Task: estimate the ML-r2SCAN+U+rVV10 result for MnCu15Pb2Br36 (P1).
Answer: net magnetic moment μ 0.086 Bohr magnetons per atom

Q: What does ML-r2SCAN+rVV10 give for Hg8Cd3FeTe12 (#1)?
A: The net magnetic moment μ is 0.002 Bohr magnetons per atom.